# Estimates from a network trained on simulations for materials that may not exist (not calculations)

Formula; Symmetry; Theory; Plasmonic quality factor −ε1/ε2 at 633 nm
Au6Ga5Sb; No. 10; ML-r2SCAN; 1.1
Nb2RhGaC; No. 123; ML-r2SCAN; 0.0
Mn5Zn3; No. 65; ML-r2SCAN; 0.2
BaGaZr3; I-4m2; ML-r2SCAN; 0.1
SrGa2As2; No. 129; ML-r2SCAN; 0.0
Y7Ga33Co6Pd7; No. 63; ML-r2SCAN; 0.0
V2CoCuPd2; No. 163; ML-r2SCAN; 0.1
Ba3Mg2In2Pd6Pt6; C2/m; ML-r2SCAN; 0.1